ML estimates for materials that may not exist

SrSn2S3 (Immm, no. 71) by ML-DFT-HSE06 => electronic permittivity 11.4
SrTe2(P2O7)2 (P-1, no. 2) by ML-r²SCAN+U and HSE06 => electronic permittivity 3.00
MgNbVO6 (P42nm, no. 102) by ML-DFT-HSE06 => electronic permittivity 5.85
Ba9SnB2Mo8O39 (R-3, no. 148) by ML-DFT-HSE06 => electronic permittivity 3.46
Mg9GeO12 (P42/nbc) by ML-r²SCANh => electronic permittivity 3.01
CdGa2O4 (Ama2, no. 40) by ML-DFT-HSE06 => electronic permittivity 3.34
Na2La3ThMoO10 (P-4) by ML-r²SCAN and HSE06 => electronic permittivity 4.08
AgCr5Se8 (C2/m) by ML-DFT-HSE06 => electronic permittivity 11.4